Estimated by a model fitted to DFT

ML-estimated r2SCAN+rVV10 gives I-43m Pd16S7(110) on Fm-3m Au(110) an ideal work of separation of 2.38 J m⁻².
ML-estimated r2SCAN+rVV10 gives hexagonal LaGa$_{2}$(0001) with a cubic Na(110) overlayer an ideal work of separation of 1.37 J m⁻².
ML-estimated r2SCAN+rVV10 predicts that a CuPd(110) coating on TiO$_{2}$(100) (rutile type) (remark: this method failed a lab check: a work of adhesion's change between two substrates) has an ideal work of separation of 0.77 J m⁻².
ML-estimated r2SCAN+rVV10 gives P6/mmm YCu5(10-10) on I4/mcm CuAl2(110) an ideal work of separation of 2.79 J m⁻².
ML-estimated r2SCAN+rVV10 gives a Fe(110) coating on zircon-structured ScPO$_{4}$(100) (remark: this method failed a lab check: a work of adhesion's change between two substrates) an ideal work of separation of 0.99 J m⁻².
ML-estimated r2SCAN+rVV10 predicts that cubic GaN(110) with a tetragonal CrO$_{2}$(110) overlayer (remark: this method failed a lab check: work of separation) has an ideal work of separation of 1.37 J m⁻².
ML-estimated r2SCAN+rVV10 predicts that rhombohedral NaErS$_{2}$(10$\bar{1}$4) with a cubic Mg$_{2}$Sn(110) overlayer has an ideal work of separation of 0.64 J m⁻².
ML-estimated r2SCAN+rVV10 predicts that Fm-3m BaS(100) on P-3m1 SnS2(0001) has an ideal work of separation of 0.41 J m⁻².
ML-estimated r2SCAN+rVV10 gives trigonal SrZn$_{2}$P$_{2}$(0001) with a cubic SmRh(100) overlayer (remark: this method failed a lab check: work of separation) an ideal work of separation of 2.57 J m⁻².
ML-estimated r2SCAN+rVV10 gives tetragonal AlInAs$_{2}$(100) [zincblende (110)] with a rhombohedral Ba$_{3}$Nb$_{2}$O$_{8}$(01$\bar{1}$2) overlayer an ideal work of separation of 1.43 J m⁻².
ML-estimated r2SCAN+rVV10 predicts that cubic LaSe(100) with a hexagonal PdTe(10$\bar{1}$0) overlayer has an ideal work of separation of 1.45 J m⁻².
ML-estimated r2SCAN+rVV10 predicts that tetragonal PbClF(001) with a rhombohedral Ba$_{3}$V$_{2}$O$_{8}$(0001) overlayer has an ideal work of separation of 0.27 J m⁻².
ML-estimated r2SCAN+rVV10 predicts that P-3m1 ZrTe2(0001) on Pm-3m LuPd(110) has an ideal work of separation of 1.59 J m⁻².
ML-estimated r2SCAN+rVV10 predicts that cubic Al(100) with a tetragonal CoSn$_{2}$(101) overlayer has an ideal work of separation of 1.55 J m⁻².
ML-estimated r2SCAN+rVV10 gives cubic ErAs(100) with a hexagonal Ru(0001) overlayer an ideal work of separation of 2.76 J m⁻².
ML-estimated r2SCAN+rVV10 gives cubic CuI(100) with an orthorhombic RuB$_{2}$(001) overlayer (remark: this method failed a lab check: work of separation) an ideal work of separation of 1.7 J m⁻².